Machine-learning estimates for materials that may not exist (not simulated directly).

formula & symmetry & method & result \\
\hline
Nd$_2$O$_{11}$Te$_4$ & C2/c & ML-r²SCAN & direction-averaged coefficient of linear thermal expansion (CLTE) at room temperature 10.4 ppm/°C \\
Fe$_3$H$_{10}$Mn$_5$Ni$_2$ & P4/mmm & ML-r²SCAN, quasi-harmonic to first order & mean linear thermal expansion coefficient at room temperature from r2SCAN 13.0 ppm/°C \\